# A fitted model's guesses for materials that may not exist (not first-principles results)

1. Cs8As2Te (Immm): ML-r2SCAN+rVV10 hole effective mass mh* 1.96 mₑ
2. 28.6La2O3-49.6SiO2-21.8Y2O3 glass (mol%): ML-r2SCAN meta-GGA (remark: a learned potential made the glass) predicted gap with tail states 4.40 eV
3. monoclinic MgS3Zn2 (Cc): ML-r2SCAN meta-GGA high-frequency dielectric constant ε∞ (r2SCAN) 4.80
4. tetragonal Au3CoSc4 (P4/mmm): ML-r2SCAN meta-GGA shear modulus G 44.8 GPa
5. CsK2Ag3P2 (R-3m), (02-21) surface: ML-r2SCAN+rVV10 surface energy per unit area 0.57 J m⁻²
6. amorphous Zn71W14Ge8In7 oxide: ML-r2SCAN with HSE06's shift (remark: a learned potential made the glass; this method failed a lab check) predicted optical band gap Eg from the Tauc plot 3.33 eV
7. Rh (110)–1L GaS interface: ML-r2SCAN+rVV10 with HSE06 band edges (remark: this method failed a lab check) n-type Schottky barrier height 0.97 eV
8. a-SiO2 with a crystalline SnAlN2 overlayer: ML-r2SCAN meta-GGA (remark: a learned potential made the glass; this method failed a lab check) eWF 3.89 eV
9. orthorhombic AgAl2Zn5 (Immm): ML-r2SCAN meta-GGA formation energy 0.07 eV atom⁻¹
10. 55.8MgO-27.3Y2O3-14.3SiO2-2.6Ta2O5 glass (mol%): ML-r2SCAN meta-GGA (remark: a learned potential made the glass) formation energy per atom -3.26 eV atom⁻¹
11. orthorhombic ordered Cs0.5Li0.5F (Cmcm): ML-r2SCAN meta-GGA high-frequency dielectric constant ε∞ (r2SCAN) 2.20
12. hexagonal AlN (0001)A covered by cubic LaBi (100), coincidence cell 2: ML-r2SCAN+rVV10 with HSE06 band edges (remark: this method failed a lab check) n-type Schottky barrier height 2.56 eV
13. orthorhombic O4PdSc2 (Immm), T = 300 K: ML-r2SCAN meta-GGA kL (no isotope scattering) 19.0 W/m·K
14. NiGeTeO6 (P-31c): ML-r2SCAN+U (remark: without LO-TO splitting) highest-frequency Γ mode without LO–TO splitting 738 cm⁻¹
15. 80.2HfO2·18.3MgO·1.5La2O3 glass: ML-r2SCAN+rVV10 (remark: a learned potential made the glass) gravimetric density 8.63 g/cm^3
16. HfSiS–1L WSSe (Se side down) interface: ML-r2SCAN+rVV10 with HSE06 band edges (remark: this method failed a lab check) n-type Schottky barrier height 1.48 eV
17. orthorhombic BiNb2Ta (Cmcm): ML-r2SCAN meta-GGA ωp 3.19 eV
18. GaSe (0001) (P63/mmc) covered by cubic LaZn (110): ML-r2SCAN+rVV10 with HSE06 band edges (remark: this method failed a lab check) n-type Schottky barrier height 0.76 eV
19. TiN (100)–1L GaSe interface: ML-r2SCAN+rVV10 with HSE06 band edges (remark: this method failed a lab check) n-type Schottky barrier height 0.26 eV
20. La6S2Br3N3O9 (P-1): ML-r2SCAN meta-GGA (remark: without LO-TO splitting) highest-frequency Γ mode without LO–TO splitting 1328 cm⁻¹
21. orthorhombic La2MgO4 (Imma), O vacancy (VO), growth conditions giving the lowest defect formation energy: ML-r2SCAN with HSE06 band edges (remark: further charges may be stable) defect formation energy E^f for a mid-gap Fermi level -1.54 eV
22. rhombohedral InO6Sc3 (R-3): ML-DD-r2SCANH with spin-orbit coupling predicted band gap 6.83 eV
23. cubic Cu3NbSe4 (110) covered by cubic PrMg (110): ML-r2SCAN+rVV10 with HSE06 band edges (remark: this method failed a lab check; 4f levels left out) n-type Schottky barrier height 0.53 eV
24. ScNiSi in contact with SiGe (110): ML-r2SCAN with HSE06 band edges (remark: this method failed a lab check) n-type Schottky barrier height 0.53 eV